Provenance: each value below was estimated by a machine-learned model emulating the named method, and none was calculated or measured. Some random noise has been added.

In this work, the binding energy (positive means attraction) for neutral pair from neutral constituents for the Pd_Ge-Ni_i associate in zinc blende SiGe (F-43m, no. 216, chemically ordered alloy) at the ML-estimated HSE06 level is 1.6 eV.
The ML-estimated HSE06 prediction for the binding energy Eb (neutral pair from neutral constituents, > 0 is attractive) of the Te-Br pair (Te_Si–Br_Si) in diamond cubic Si is about 2.0 eV.
In this work, the binding energy (positive if they attract) (between neutral defects) for interstitial Cu next to interstitial Zr in diamond cubic Si (Fd-3m) at the ML-estimated HSE06 level is about 0.72 eV.
For reference, the ML-estimated HSE06 interstitial binding energy (relative to the existing neutral cluster and a distant neutral interstitial, positive if bound) for an extra Zn atom between lattice sites held at the dopant-decorated vacancy SiV in Ge is 5.1 eV.
Turning to the defect in Si made by adding an interstitial Ni atom to the Ge2V cluster, the ML-estimated HSE06 trap binding energy (last interstitial only, all species neutral, positive if trapped) amounts to 3.5 eV.
Within the ML-estimated HSE06 approximation, the binding energy (positive if they attract) (between neutral defects) for Hf on Ge's site next to Y on Ge's site in diamond-cubic Ge (Fd-3m) takes the value 2.45 eV.
The pair binding energy (neutral defects, positive = bound) for O in an interstitial position adjacent to a vacancy on the Ge sublattice in zinc-blende SiGe (alloy with ordered site occupancy), according to ML-estimated HSE06, is 2.1 eV.
Our ML-estimated HSE06 estimate of the pairing energy (isolated defects minus complex) for neutral pair from neutral constituents for a Pd_i-Nb_Ge pair in diamond-cubic Ge (Fd-3m, #227) is 0.99 eV.
If ML-estimated HSE06 is used for the niobium-platinum pair (Nb_Si–Pt_i) in zinc-blende SiGe (F-43m, ordered alloy), the resulting pairing energy for neutral defects (> 0 is attractive) is about 2.4 eV.
We consider a monovacancy with one Sb and one P substituted in its first shell in α-Ge, for which the ML-estimated HSE06 total association energy (energy released when the vacancy and all dopants come together, all species neutral) is about 3.18 eV.
If you need the E_b (neutral defects, energy cost of separating the pair) for a defect pair of iron in an interstitial position and palladium in an interstitial position in zincblende Si0.5Ge0.5 (ordered alloy structure), ML-estimated HSE06 gives about 0.73 eV.
